# Values estimated by a neural network for known or invented materials (not simulated directly)

According to ML-r2SCAN+rVV10, Mg11Ga2Si3P4N20 (No. 38) has a shear modulus of 93 GPa.

At the ML-r2SCAN with HSE06's shift level, amorphous Ca oxide (remark: a learned potential made the glass; this method failed a lab check) shows a predicted Tauc gap of 4.30 eV.

At the ML-r2SCAN+rVV10 with HSE06 band edges level, F-43m InP (110) covered by P42/mnm MgTa2O6 (100) shows a valence offset (film less substrate) of -2.88 eV.

According to ML-r2SCAN+U+rVV10, Cs2KMnBr6 (Fm-3m) has a plasma frequency of 0.97 eV.

At the ML-r²SCAN level, Re on top of amorphous HfSiO4 (remark: a learned potential made the glass) shows a unrelaxed work of separation of 1.52 J/m².

According to ML-r²SCAN, LaPtAgAl2 (No. 129) has a phonon-limited resistivity at 300 K of 35.0 μΩ cm.

According to ML-GGA-PBEsol, a (111)-oriented ThScAl surface (No. 99) has a work function of 3.60 eV.

At the ML-r²SCAN level, Ca4As2O (I4/mmm) (remark: without LO-TO splitting) shows a top optical phonon of 416 cm-1.

According to ML-r²SCAN, Y7Mn19Al28W (No. 5) has a plasma frequency of 1.32 eV.

According to ML-RPBE, the (001) surface of ScWRh6 (P4/mmm) has an adsorption energy of CO by RPBE of -1.97 eV.

At the ML-RPBE level, a (100)-oriented ordered In0.25Ga0.75Sb surface (No. 215) shows an adsorption energy of O by RPBE of 0.66 eV.

At the ML-r2SCAN+rVV10 level, La2WO5(O2) (No. 2) shows a hole mass of 6.0 m_e.